These calculated values have been blurred a little, so none is exact

{"compound": "4H-SiC", "system": "vacancy–germanium defect pair (Vac_C–Ge_Si)", "method": "approximate hybrid DFT (HSE06)", "complex binding energy (Ge_Si⁰ + Vac_C⁺ → (Ge_Si-Vac_C)⁺, energy released on pairing) [eV]": 0.38}
{"compound": "monoclinic ZrO2", "space_group": "P21/c", "system": "La on Zr's site next to Mg on Zr's site", "method": "approximate hybrid DFT (HSE06)", "remark": "the host may rearrange around La_Zr–Mg_Zr(0)", "complex binding energy (La_Zr⁰ + Mg_Zr⁰ → (La_Zr-Mg_Zr)⁰, energy released on pairing) [eV]": 0.98}
{"compound": "monoclinic ordered Hf₀.₅Zr₀.₅O₂", "space_group": "Pc, No. 7", "system": "magnesium–aluminum defect pair (Mg_Hf–Al_Zr), alloy with ordered site occupancy", "method": "approximate hybrid DFT (HSE06)", "remark": "Al_Zr–Mg_Hf can rearrange into a lower defect", "complex binding energy (Al_Zr⁻ + Mg_Hf²⁻ → (Al_Zr-Mg_Hf)³⁻, energy released on pairing) [eV]": -0.02}
{"compound": "GaN", "system": "hydrogen–calcium defect pair (Hᵢ–Ca_Ga)", "method": "approximate hybrid DFT (HSE06)", "complex binding energy (EF = Ev + Eg/2, energy released on pairing) [eV]": 2.14}
{"compound": "β-Ga₂O₃", "space_group": "C2/m, No. 12", "system": "oxygen–tin defect pair (Oᵢ–Sn_Ga)", "method": "approximate hybrid DFT (HSE06)", "complex binding energy (Fermi level at the host's own trapped hole's level, energy released on pairing) [eV]": -0.67}
{"compound": "C", "space_group": "Fd-3m", "system": "P on C's site next to S on C's site", "method": "approximate hybrid DFT (HSE06)", "remark": "P_C–S_C(+3) may not be converged", "complex binding energy (P_C⁺ + S_C²⁺ → (P_C-S_C)³⁺, energy released on pairing) [eV]": -3.57}
{"compound": "rhombohedral LaAlO₃", "space_group": "R-3c, No. 167", "system": "vacancy–nitrogen defect pair (Vac_La–N_O)", "method": "approximate hybrid DFT (HSE06)", "complex binding energy (N_O⁰ + Vac_La³⁻ → (N_O-Vac_La)³⁻, energy released on pairing) [eV]": 0.47}
{"compound": "GaAs", "system": "sulfur–nitrogen defect pair (S_As–N_As)", "method": "approximate hybrid DFT (HSE06)", "remark": "the host may rearrange around N_As–S_As(-1)", "complex binding energy (n-type limit, EF = Ec, energy released on pairing) [eV]": -0.02}
{"compound": "monoclinic HfO₂", "space_group": "P2₁/c, No. 14", "system": "copper–calcium defect pair (Cuᵢ–Ca_Hf)", "method": "approximate hybrid DFT (HSE06)", "complex binding energy (EF = Ev + Eg/2, energy released on pairing) [eV]": 0.92}
{"compound": "c-In₂O₃", "system": "vacancy–gallium defect pair (Vac_In–Ga_In)", "method": "approximate hybrid DFT (HSE06)", "complex binding energy (Ga_In⁰ + Vac_In⁻ → (Ga_In-Vac_In)⁻, energy released on pairing) [eV]": 0.52}
{"compound": "monoclinic InGaZnO₄", "space_group": "P2/m, No. 10", "system": "vacancy–aluminum defect pair (Vac_O–Al_Zn), alloy with ordered site occupancy", "method": "approximate hybrid DFT (HSE06)", "complex binding energy (Al_Zn⁺ + Vac_O²⁺ → (Al_Zn-Vac_O)³⁺, energy released on pairing) [eV]": -1.05}
{"compound": "Si", "system": "antimony–indium defect pair (Sb_Si–In_Si)", "method": "approximate hybrid DFT (HSE06)", "complex binding energy (p-type limit, EF = Ev, energy released on pairing) [eV]": 0.41}
{"compound": "alpha-quartz SiO2", "space_group": "P3221", "system": "C on O's site next to interstitial Li", "method": "approximate hybrid DFT (HSE06)", "complex binding energy (neutral pair from neutral constituents, energy released on pairing) [eV]": 4.42}
{"compound": "Si2N2O", "space_group": "Cmc21", "system": "Al on Si's site next to C on N's site", "method": "approximate hybrid DFT (HSE06)", "complex binding energy (Al_Si⁰ + C_N⁰ → (Al_Si-C_N)⁰, energy released on pairing) [eV]": -0.3}
{"compound": "α-Al₂O₃", "space_group": "R-3c, No. 167", "system": "oxygen–hydrogen defect pair (Oᵢ–Hᵢ)", "method": "approximate hybrid DFT (HSE06)", "complex binding energy (EF = Ev + Eg/2, energy released on pairing) [eV]": 1.4}
{"compound": "AlN", "system": "sulfur–sulfur defect pair (S_N–S_N)", "method": "approximate hybrid DFT (HSE06)", "complex binding energy (S_N⁰ + S_N⁺ → (S_N-S_N)⁺, energy released on pairing) [eV]": -0.39}
{"compound": "wurtzite ZnO", "space_group": "P63mc", "system": "Ga on Zn's site next to interstitial H", "method": "approximate hybrid DFT (HSE06)", "complex binding energy (n-type limit, EF = Ec, energy released on pairing) [eV]": -0.86}
{"compound": "2H-WS₂", "space_group": "P6₃/mmc, No. 194", "system": "vacancy–oxygen defect pair (Vac_S–O_S)", "method": "approximate hybrid DFT (HSE06)", "complex binding energy (O_S⁰ + Vac_S⁰ → (O_S-Vac_S)⁰, energy released on pairing) [eV]": 0.24}
{"compound": "rutile SnO₂", "system": "hydrogen–vacancy defect pair (Hᵢ–Vac_O)", "method": "approximate hybrid DFT (HSE06)", "remark": "the atom fills the vacancy", "complex binding energy (neutral pair from neutral constituents, energy released on pairing) [eV]": 0.53}
{"compound": "MgO", "system": "scandium–boron defect pair (Sc_Mg–B_Mg)", "method": "approximate hybrid DFT (HSE06)", "complex binding energy (B_Mg⁻ + Sc_Mg⁺ → (B_Mg-Sc_Mg)⁰, energy released on pairing) [eV]": 0.32}
{"compound": "hexagonal La₂O₃", "system": "hafnium–aluminum defect pair (Hf_La–Al_La)", "method": "approximate hybrid DFT (HSE06)", "remark": "the host may rearrange around Al_La–Hf_La(+2)", "complex binding energy (Al_La⁺ + Hf_La⁺ → (Al_La-Hf_La)²⁺, energy released on pairing) [eV]": 0.07}
{"compound": "rutile (TiO₂)", "system": "vacancy–niobium defect pair (Vac_Ti–Nb_Ti)", "method": "approximate hybrid DFT (HSE06)", "remark": "sensitive to the host's soft mode; the host may rearrange around Nb_Ti–v_Ti(+1); the host may rearrange around v_Ti(0)", "complex binding energy (Nb_Ti⁺ + Vac_Ti⁰ → (Nb_Ti-Vac_Ti)⁺, energy released on pairing) [eV]": 0.01}
{"compound": "h-BN", "system": "vacancy–magnesium defect pair (Vac_B–Mg_B)", "method": "approximate hybrid DFT (HSE06)", "remark": "Mg_B–v_B(-3) may not be converged; Mg_B–v_B can rearrange into a lower defect; v_B can rearrange into a lower defect", "complex binding energy (Mg_B⁻ + Vac_B²⁻ → (Mg_B-Vac_B)³⁻, energy released on pairing) [eV]": 0.61}
{"compound": "antiferrodistortive SrTiO₃", "system": "vacancy–lanthanum defect pair (Vac_Ti–La_Sr)", "method": "approximate hybrid DFT (HSE06)", "remark": "sensitive to the host's soft mode; the perfect host can distort, which the reference lacks; the host may rearrange around La_Sr–v_Ti(+1); La_Sr–v_Ti can rearrange into a lower defect; the host may rearrange around v_Ti(0); v_Ti can rearrange into a lower defect", "complex binding energy (La_Sr⁺ + Vac_Ti⁰ → (La_Sr-Vac_Ti)⁺, energy released on pairing) [eV]": -0.25}